Surrogate-model predictions

Compound & Theory & Remark & Result \\
\hline
P-3m1 Ta2C(10-10) on R-3m B6P(0001) & ML-predicted r2SCAN+rVV10 & this method failed a lab check: work of separation & work of separation per unit area 5.7 J m⁻² \\
cubic ScPt(110) on a rhombohedral MgCN$_{2}$(11-20) substrate & ML-predicted r2SCAN+rVV10 & this method failed a lab check: work of separation & work of separation per unit area 1.1 J m⁻² \\
cubic FeRh(110) on a fcc Pb(111) substrate & ML-predicted r2SCAN+rVV10 & - & work of separation per unit area 2.2 J m⁻² \\
B2 HoMg(110) on a C15 ZrW$_{2}$(110) substrate & ML-predicted r2SCAN+rVV10 & - & work of separation per unit area 3.4 J m⁻² \\
P-3m1 Ta2C(0001) on Cmcm KCuO2(010) & ML-predicted r2SCAN+rVV10 & this method failed a lab check: work of separation & work of separation per unit area 0.4 J m⁻² \\
Ni(001)–TiSi-terminated Ti$_{5}$Si$_{3}$(0001) interface & ML-predicted r2SCAN+rVV10 & this method has passed no lab check, and failed one on pairs that react & interface separation energy 4.4 J m⁻² \\
Fm-3m DyH2(111) on Immm Rb2PtS2(011) & ML-predicted r2SCAN+rVV10 & this method failed a lab check: work of separation & work of separation per unit area 0.5 J m⁻² \\
bcc Mo(110) on a cubic K$_{2}$PdCl$_{6}$(110) substrate & ML-predicted r2SCAN+rVV10 & this method failed a lab check: work of separation & work of separation per unit area 2.1 J m⁻² \\